# Surrogate-model predictions for materials that may not exist (not simulated directly)

Crystal; Space group; Case; Method; Result
MnNa2P2(0 1 0); Ibam; -; an ML model of the study of adsorption in HSE06+D4 (starting from r²SCAN's structures); energy of adsorption of hydrogen from D4-corrected HSE06 0.13 eV
FrTa2N7; P-4m2; (001) surface; ML-RPBE; E_ads of CO (RPBE) -0.36 eV
Sn4NiLi4O12(0 1 0); C2/m; -; an ML model of the study of adsorption in HSE06+D4 (starting from r²SCAN's structures); energy of adsorption of hydrogen from D4-corrected HSE06 -3.12 eV
CuBa4AsS3(0001); P6_3/mmc; -; an ML model of the study of adsorption in HSE06 (starting from r²SCAN+rVV10's structures); S adsorption energy (HSE06) -1.25 eV
In2SnS; I-42d; (110) surface; an ML model of the study of adsorption in HSE06 (starting from r²SCAN+rVV10's structures); H adsorption energy (HSE06) 0.31 eV
SnLa4Te3(1 0 -2); P2/c; -; an ML model of the study of adsorption in HSE06+D4 (starting from r²SCAN+rVV10's structures); energy of adsorption of hydrogen from D4-corrected HSE06 -0.10 eV
Mg6Bi3As; Ia-3; (111) surface; an ML model of the study of adsorption in HSE06+D4 (starting from r²SCAN's structures); CO adsorption energy (HSE06+D4) -0.41 eV
Y6Sc3C2N6; P-31m; (0001) surface; an ML model of the study of adsorption in HSE06+D4 (starting from r²SCAN's structures); energy of adsorption of hydrogen from D4-corrected HSE06 -1.36 eV
NbP(10-11); P-6m2; -; ML-BEEF-vdW, on RPBE's structures; ΔE_ads of N* (DFT, BEEF-vdW) -1.28 eV
Sm3GeC(1 0 0); Pm-3m; -; ML-RPBE; ΔE_S (RPBE) -3.33 eV
InCu4(1 1 1); P2_13; -; ML-r2SCAN; meta-GGA (r2SCAN) adsorption energy for *O 0.24 eV
AlScCl6(0 0 1); C2; -; ML-r2SCAN; meta-GGA (r2SCAN) adsorption energy for *N 2.78 eV
Cu2Ag4B3; P-421m; (101) surface; ML-RPBE; ΔE_S (RPBE) -1.17 eV
VZrSe3(11-20); R3c; -; ML-RPBE; ΔE_O (RPBE) -0.76 eV
Zn2BeTe3(0 1 0); Cc; -; an ML model of the study of adsorption in HSE06 (starting from r²SCAN+rVV10's structures); O adsorption energy (HSE06) 1.07 eV
RuNi2W(0 0 1); P4/mmm; -; ML-RPBE; ΔE_H (RPBE) -0.51 eV
Cs2PbC14Bi6(1 0 0); C2/c; -; ML-RPBE; ΔE_C (RPBE) 4.50 eV
MoTaCo2(1 1 0); Fm-3m; -; ML-r2SCAN; meta-GGA (r2SCAN) adsorption energy for *H -0.89 eV
Ti3ScC3P(0 0 1); P4/nmm; -; ML-RPBE; ΔE_H (RPBE) -0.02 eV
Ba8Zn16Si3SnP12; C2; (001) surface; an ML model of the study of adsorption in HSE06+D4 (starting from r²SCAN's structures); energy of adsorption of hydrogen from D4-corrected HSE06 -0.33 eV
Ag4Sb3S8(11-20); R-3m; -; an ML model of the study of adsorption in HSE06 (starting from r²SCAN's structures); S adsorption energy (HSE06) 0.42 eV
Hf3RbN4(10-10); P6_3mc; -; ML-RPBE; ΔE_O (RPBE) -1.41 eV
Te8Pd9PbSe3(1 0 -1); Cm; -; an ML model of the study of adsorption in HSE06 (starting from r²SCAN's structures); H adsorption energy (HSE06) 0.08 eV
Sc2In4O9; P-3c1; (01-12) surface; an ML model of the study of adsorption in HSE06 (starting from r²SCAN's structures); F adsorption energy (HSE06) 1.10 eV
Ga2Ba3O6(1 0 1); I4/mmm; -; an ML model of the study of adsorption in HSE06 (starting from r²SCAN's structures); O adsorption energy (HSE06) 2.54 eV
Mn6Cr6Sc(0001); P6/mmm; -; ML-RPBE; E_ads of OH (RPBE) -1.49 eV
GaNb5Ge2(2 1 1); I4/mcm; -; ML-RPBE; ΔE_N (RPBE) -2.18 eV
SnSb7Te5Se; I422; (110) surface; ML-RPBE; ΔE_H (RPBE) 0.24 eV
Ti3CdS6(2 0 -1); C2/m; -; an ML model of the study of adsorption in HSE06 (starting from r²SCAN's structures); H adsorption energy (HSE06) 0.38 eV
HfCu4GeO6; P-1; (001) surface; ML-RPBE; ΔE_C (RPBE) 4.35 eV
W5SrSi(1 0 5); I4/mmm; -; an ML model of the study of adsorption in HSE06 (starting from r²SCAN's structures); H adsorption energy (HSE06) -1.09 eV
ordered YTe0.25Se0.75(0 0 1); P4/nmm; -; ML-RPBE; ΔE_N (RPBE) 0.43 eV